Estimates, from a fitted model

# ML-estimated bandgap [eV]; ML-estimated Debye temperature θ_D [kelvin]
ZrCoSb0.96As0.04 (F-43m) is 0.89, 390
FeBi0.1Sb0.9Se3 is 0.53, 190
Rb4Sb21S24 is 1.66, 190
Li2In8GeTe9S6 is 1.51, 180
Cs2Pt2IBr5 is 1.93, 110
CaBr0.1Cl1.9 is 7.47, 250
AgSm(PSe3)2 is 1.81, 180
TbBrO is 5.28, 240
LiSrAsS3 is 2.55, 270
Rb0.1035Zn1.06Si0.1Cu1.9665Ge0.86Se4 is 1.54, 260
Sr0.25Ba0.75I2 (#62) is 4.93, 130
ZnSc2Te4 is 0.59, 210
Ba3Te5Se4 is 1.11, 180
Ta0.61Nb0.39VS5 is 0.80, 250
GeHg1.2Ni0.8Se4 is 1.23, 180
Ba0.4Zn0.6Ga2SiS6 is 3.62, 300
P3SI7 is 2.30, 110
Cd2AgInS4 is 1.87, 210
Ba3Gd2TeO9 is 4.26, 390
Ba2.88Ca0.12Sb2S7 is 2.17, 210
Nd0.6Sm1.4SO2 is 4.13, 370
Ge2H6Se is 4.23, 200
Rb2Te4Zn3 (#15) is 2.57, 160
K2PdI6 is 1.11, 110
KSrSbS4 is 2.55, 210
TiTeO is 0.38, 250
NaSi3H4N3O4 (#2) is 6.05, 550
La2Co1.96Cu0.04Se2O3 (I4/mmm) is 1.42, 280
ErB66 is 0.92, 1200
Pb2In2Se5 is 1.12, 170
Zr0.8Ti0.2Se3 is 0.92, 220
AsGePd is 0.73, 300